Rough figures, taken from calculations and perturbed at random.

Next is the 2D heterostructure CF/Bi₂Se₃, where approximate r²SCAN+rVV10 with HSE06 band edges puts the conduction band offset (CF relative to Bi₂Se₃) at 1.64 eV.
Based on approximate r²SCAN+rVV10 with HSE06 band edges, the conduction band offset (SiH relative to WSTe) for the 2D heterostructure SiH/WSTe is estimated at 0.0 eV.
What does approximate r²SCAN+rVV10 with HSE06 band edges give for the conduction band offset (In₂Se₃-oct relative to GeSe) of In2Se3-oct on GeSe (remark: unreliable, as it has next to no gap)? -2.04 eV.
With exchange and correlation described by approximate r²SCAN+rVV10 with HSE06 band edges, the conduction band offset (HfSeS relative to WS₂) for the 2D heterostructure HfSeS/WS₂ is about -1.26 eV.
For reference, the approximate r²SCAN+rVV10 with HSE06 band edges conduction band offset (PtSeS relative to WTe₂) for the 2D heterostructure PtSeS/WTe₂ (remark: unreliable, as it has next to no gap) is -0.8 eV.
Next is the 2D heterostructure BiOCl/BiITe, where approximate r²SCAN+rVV10 with HSE06 band edges puts the conduction band offset (BiOCl relative to BiITe) at -0.24 eV.
The conduction band offset (WTeSe relative to Mo₀.₂₅W₀.₇₅Se₂) obtained with approximate r²SCAN+rVV10 with HSE06 band edges for the 2D heterostructure WTeSe/MoₓW₁₋ₓSe₂ (x = 0.25) is 0.02 eV.
For the 2D heterostructure GaTe/MoₓW₁₋ₓS₂ (x = 0.75), the approximate r²SCAN+rVV10 with HSE06 band edges conduction band offset (GaTe relative to Mo₀.₇₅W₀.₂₅S₂) is about 0.67 eV.
For a system consisting of the 2D heterostructure HfS₂/PbFI, the approximate r²SCAN+rVV10 with HSE06 band edges conduction band offset (HfS₂ relative to PbFI) is about -1.4 eV.
For the 2D heterostructure Sb₂Te₂Se/HfSe₂, the conduction band offset (Sb₂Te₂Se relative to HfSe₂) at the approximate r²SCAN+rVV10 with HSE06 band edges level of theory is about 0.50 eV.
As for the 2D heterostructure MoSi₂N₄/GeI₂, the conduction band offset (MoSi₂N₄ relative to GeI₂) with approximate r²SCAN+rVV10 with HSE06 band edges comes out at about -0.12 eV.
For the 2D heterostructure LaOBr/GeI₂, approximate r²SCAN+rVV10 with HSE06 band edges gives the conduction band offset (LaOBr relative to GeI₂) as 1.72 eV.
Evaluating the conduction band offset (MoTeS relative to ZrSe₂) for the 2D heterostructure MoTeS/ZrSe₂ with approximate r²SCAN+rVV10 with HSE06 band edges gives 0.2 eV.
The value we adopt for the approximate r²SCAN+rVV10 with HSE06 band edges conduction band offset (GeI₂ relative to BiTeBr) of the 2D heterostructure GeI₂/BiTeBr is 1.11 eV.
Here the conduction band offset (PtS₂ relative to Mo₀.₇₅W₀.₂₅Se₂) for PtS2 on Mo0.75W0.25Se2 is given by approximate r²SCAN+rVV10 with HSE06 band edges as -0.7 eV.
Within the approximate r²SCAN+rVV10 with HSE06 band edges approximation, the conduction band offset (MoSi₂N₄ relative to GeS) for the 2D heterostructure MoSi₂N₄/GeS takes the value -0.12 eV.
Within the approximate r²SCAN+rVV10 with HSE06 band edges approximation, the conduction band offset (MoSeTe relative to Mo₀.₅W₀.₅Te₂) for MoSeTe on Mo0.5W0.5Te2 takes the value about 0.31 eV.
